Machine-learning estimates, not calculations

| Compound | Theory | Remark | Result |
|---|---|---|---|
| tetragonal hafnium dihydride (112)/orthorhombic lead zirconate (100) interface | surrogate r2SCAN+rVV10 | this method failed a lab check: work of separation | interface separation energy 1.25 J m⁻² |
| film of molybdenum (110) on C40-structured vanadium disilicide (11−21) | surrogate r2SCAN+rVV10 | this method has passed no lab check, and failed one on pairs that react | work of interfacial separation per unit area 4.41 J m⁻² |
| I4/mmm PbF4(001) on P4/nmm SrTiN2(001) | surrogate r2SCAN+rVV10 | - | interface separation energy 2.53 J m⁻² |
| tetragonal CuMnAs (100)/CaFe2O4-type strontium indate (101) interface | surrogate r2SCAN+rVV10 | this method failed a lab check: work of separation | interface separation energy 1.36 J m⁻² |
| orthorhombic yttrium monosilicide (010)/CsCl-type YbIn (110) interface | surrogate r2SCAN+rVV10 | - | interface separation energy 1.75 J m⁻² |
| cubic LaRu2 (111)/hexagonal magnesium (10-10) interface | surrogate r2SCAN+rVV10 | - | interface separation energy 1.91 J m⁻² |
| film of lithium (110) on C40-structured tantalum disilicide (11−21) | surrogate r2SCAN+rVV10 | this method has passed no lab check, and failed one on pairs that react | work of interfacial separation per unit area 2.18 J m⁻² |
| film of platinum (001) on TiAl-ended antiperovskite-structured Ti3AlN (001) | surrogate r2SCAN+rVV10 | this method has passed no lab check, and failed one on pairs that react | work of interfacial separation per unit area 5.35 J m⁻² |
| Pm-3m NbO(100) on Pm-3m NbIr3(100) | surrogate r2SCAN+rVV10 | - | interface separation energy 5.4 J m⁻² |
| tetragonal dihafnium silicide (211)/trigonal Hf2N2S (01-11) interface | surrogate r2SCAN+rVV10 | this method failed a lab check: work of separation | interface separation energy 1.92 J m⁻² |
| hexagonal SrPd5 (10-10)/cubic lanthanum phosphide (100) interface | surrogate r2SCAN+rVV10 | this method failed a lab check: work of separation | interface separation energy 2.45 J m⁻² |
| D03 triiron aluminide (100)/orthorhombic antimony trisulfide (100) interface | surrogate r2SCAN+rVV10 | this method failed a lab check: work of separation | interface separation energy 2.31 J m⁻² |
| tetragonal tungsten disilicide (101)/rhombohedral KSmS2 (0001) interface | surrogate r2SCAN+rVV10 | this method failed a lab check: work of separation | interface separation energy 0.3 J m⁻² |
| orthorhombic dicobalt silicide (100)/CsCl-type NdCd (110) interface | surrogate r2SCAN+rVV10 | - | interface separation energy 3.67 J m⁻² |
| orthorhombic Y3Ge5 (001)/L21 Co2MnSn (100) interface | surrogate r2SCAN+rVV10 | - | interface separation energy 3.94 J m⁻² |
| rutile iridium oxide (101)/orthorhombic barium germanate (001) interface | surrogate r2SCAN+rVV10 | this method failed a lab check: work of separation | interface separation energy 1.32 J m⁻² |